# ML estimates for materials that may not exist

formula & space group & system & method & remark & result \\
\hline
magnesium cadmium selenide Mg₂CdSe₃ & Cc & Mg(Cd) center, in the growth limit that most favours this defect & ML-r2SCAN+rVV10 with HSE06 band edges & further charges may be stable & formation energy for E_F in the middle of the band gap -0.01 eV \\
Ra2Nb2O7 & C2/m & K on Ra's site & an ML model of the study of a defect (r2SCAN, against HSE06's band edges, with one trapped carrier's self-interaction removed) & further charges may be stable & formation energy of the defect with the Fermi level at mid-gap, under growth conditions that favour it 0.33 eV \\
Ca4LaBiTe4 & I4/m & La on Ca's site, in the growth that favours it most & ML-r2SCAN+rVV10 with HSE06 band edges & further charges may be stable & formation energy for E_F in the middle of the band gap -0.34 eV \\
gallium oxide (Ga₂O₃) & C2/m & N(O) center & an ML model of the study of a defect (r2SCAN, against HSE06's band edges) & further charges may be stable & formation energy of the defect with the Fermi level at mid-gap, under growth conditions that favour it 2.03 eV \\
GeAs₂Se₄ & R3̄m & Niᵢ center & an ML model of the study of a defect (r2SCAN+rVV10, against HSE06's band edges) & further charges may be stable & formation energy of the defect with the Fermi level at mid-gap, under growth conditions that favour it 1.03 eV \\
Al₇BN₈ & Cm & Tl(Al) center, in the growth limit that most favours this defect & ML-r2SCAN with HSE06 band edges & further charges may be stable & formation energy for E_F in the middle of the band gap 4.04 eV \\
YTa3N6 & P21/m & interstitial Li & an ML model of the study of a defect (r2SCAN, against HSE06's band edges) & further charges may be stable & formation energy of the defect with the Fermi level at mid-gap, under growth conditions that favour it 0.76 eV \\
TlP & F-43m & Ge on P's site, in the growth that favours it most & ML-r2SCAN+rVV10 with HSE06 band edges & further charges may be stable & formation energy for E_F in the middle of the band gap 0.72 eV \\
MgZrN2 & R-3m & Cu on Zr's site, in the growth that favours it most & ML-r2SCAN with HSE06 band edges & further charges may be stable & formation energy for E_F in the middle of the band gap 3.89 eV \\
Zn4TeSe3 & P3m1 & interstitial H & an ML model of the study of a defect (r2SCAN+rVV10, against HSE06's band edges) & further charges may be stable & formation energy of the defect with the Fermi level at mid-gap, under growth conditions that favour it 1.99 eV \\
aluminum protactinium chloride AlPaCl₈ & I4̄ & Se(Cl) center & an ML model of the study of a defect (r2SCAN+rVV10, against HSE06's band edges) & further charges may be stable & formation energy of the defect with the Fermi level at mid-gap, under growth conditions that favour it 1.35 eV \\
La₂As₄O₉ & P1̄ & V(O) center, in the growth limit that most favours this defect & ML-r2SCAN with HSE06 band edges & further charges may be stable & formation energy for E_F in the middle of the band gap 1.72 eV \\